the chromium vanadium oxide CrV2O4 (space group P-1) was studied in ML-r²SCAN+U, where its shear modulus equals 84 GPa.